Surrogate-model predictions

- orthorhombic WP2(111) covered by trigonal Co2AlSi2(0001): surrogate r2SCAN+rVV10 work of separation 2.44 J/m²
- bct In(110) covered by hexagonal La10Si8O3(10-10): surrogate r2SCAN+rVV10 work of separation 1.58 J/m²